# Machine-learning estimates for possibly hypothetical materials (not first-principles results)

ML-r²SCAN predicts that Cs6Lu8O12(O2)3 in P-1 has a C11 of 123 GPa.
ML-r2SCAN+rVV10 predicts that Ba3SiSe5 in No. 2 (at 300 K) has a κL along c of 0.70 W/m-K.
ML-r²SCAN predicts that Sr2Ga2Ge in No. 12 has an imaginary dielectric function ε2 (interband only) at 1.5 eV of 15.8.
ML-r²SCAN predicts that Y2SbAu in No. 31 has a lateral contraction ratio ν of 0.294.